These calculated values have been blurred a little, so none is exact

Q: What does approximate HSE06 give for In on Hf's site next to Sn on Hf's site in monoclinic HfO2 (P21/c) (remark: the host may rearrange around In_Hf–Sn_Hf(+1))?
A: The E(+1/0) - E_VBM is 0.84 eV.